Rb5Mg12Zn8Sb15 in I41/amd, Rb vacancy by ML-r2SCAN with HSE06 band edges (remark: further charges may be stable) → ε(0/-) − Ev 0.02 eV
Ca1 O1 in Fm-3m, #225, Ca vacancy migration, ion charge: 2, path: the easiest by ML-HSE06 on a learned potential's paths → migration barrier Em 1.98 eV
CdF2(111) contacted by Gd2BiO2(001) by ML-r2SCAN+rVV10 with HSE06 band edges (remark: this method failed a lab check; 4f levels left out) → Schottky barrier Φn -0.07 eV
Ag1 La4 Te3 in Cmmm, #65 by ML-r2SCAN+rVV10 → E_f -1.41 eV atom⁻¹
Ag2 Ca1 Se2 Si1 Te2 in C2, #5 by ML-r2SCAN+rVV10 → elastic shear modulus 9.4 GPa
AgTaO3/BiScO3 heterostructure on a (001) Ba0.5Sr0.5TiO3 substrate by an ML model of a dielectric-dependent hybrid + SOC (remark: this method failed a lab check) → conduction band step from AgTaO3 to BiScO3 0.55 eV
Al1 Ca1 La1 O6 Si1 in P21/c, #14 by ML-r²SCAN → CBM effective mass 1.84 m_0
Ca4P2O(001) contacted by YP(100) by ML-r2SCAN+rVV10 with HSE06 band edges (remark: this method failed a lab check) → Schottky barrier Φn 1.17 eV
Cd2 Li2 Se5 Sn1 in P21, #4 by ML-r2SCAN+rVV10 → CBM effective mass 0.228 m_0
88.3SiO2–7.3Na2O–4.5Al2O3 glass (mol%) by ML-r2SCAN+rVV10 (remark: a learned potential made the glass) → density 2.29 g/cm3
Mn3FePdN2 in P42/mcm, (102) surface by ML-r²SCAN → surface energy γ 1.56 J/m^2
Bi1 La1 Y1 in P4/nmm, #129 by ML-r²SCAN → estimated band gap Eg 0.00 eV
Pd12 Te1 in P-1, #2 by ML-PBEsol → bulk elastic modulus 181 GPa
Cs1 Nb1 Nd2 O6 in C2/m, #12 by ML-r²SCAN → static k value 13.7
Sb47In7Te34Se12 glass by ML-r2SCAN+rVV10 (remark: a learned potential made the glass) → formation energy per atom -0.04 eV atom⁻¹
ordered Mg0.75Zn0.25AgTeF in P4/nmm, #129 by ML-r²SCAN → elastic shear modulus 24.2 GPa